# Neural-network predictions for possibly hypothetical materials

monoclinic MnMg2S4 [C2/m] / ML-r²SCAN / frequency of the highest longitudinal optical (LO) mode at the Γ point 395 cm^-1
Na3TaO4 [Pnma] / ML-r2SCAN+rVV10 / frequency of the highest longitudinal optical (LO) mode at the Γ point 883 cm^-1
monoclinic BaSr2VF8 [P2/m] / ML-r2SCAN+U / frequency of the highest longitudinal optical (LO) mode at the Γ point 461 cm^-1
cubic Ga7InSb8 [F-43m] / ML-r²SCAN / frequency of the highest longitudinal optical (LO) mode at the Γ point 226 cm^-1
SrTaF7 [P21/m] / ML-r²SCAN / frequency of the highest longitudinal optical (LO) mode at the Γ point 679 cm^-1
monoclinic CaLaMnTaO6 [P2_1] / ML-r2SCAN+U / frequency of the highest longitudinal optical (LO) mode at the Γ point 760 cm^-1
BaAu2CdSeS3 [P1] / ML-r2SCAN+rVV10 / frequency of the highest longitudinal optical (LO) mode at the Γ point 352 cm^-1
AlGaP6O18 [P-1] / ML-r²SCAN / frequency of the highest longitudinal optical (LO) mode at the Γ point 1386 cm^-1
monoclinic CuFeF4 [P2_1/c] / ML-r2SCAN+U / frequency of the highest longitudinal optical (LO) mode at the Γ point 571 cm^-1
hexagonal MnNi3SnTe3O12 [P6_3] / ML-r2SCAN+U / frequency of the highest longitudinal optical (LO) mode at the Γ point 761 cm^-1
triclinic Sr2LiCuF8 [P-1] / ML-r²SCAN / frequency of the highest longitudinal optical (LO) mode at the Γ point 620 cm^-1
triclinic BaAg2SnPoS3 [P1] / ML-r2SCAN+rVV10 / frequency of the highest longitudinal optical (LO) mode at the Γ point 345 cm^-1